Summary
antimony nitride (SbN)
ML-estimated polycrystalline bulk modulus: 35.6 GPa
Per our discussion, Al$_{0.4}$W$_{0.6}$ has an ML-estimated compression modulus of 245 GPa.
Ba$_3$Ta$_2$O$_8$ datasheet
ML-estimated incompressibility (typ.): 71 GPa
Near room temperature, the ML-estimated bulk modulus B of CaH$_4$SeO$_6$ is 34.9 GPa.
Meanwhile, the ML-estimated bulk modulus of ZnH$_2$SeO$_5$ is 52 GPa.
The ML-estimated polycrystalline bulk modulus of Ce4CuAg is on the order of 32.5 GPa.
Input parameters for Co0.88In2.12O4: ML-estimated bulk modulus K = 228 GPa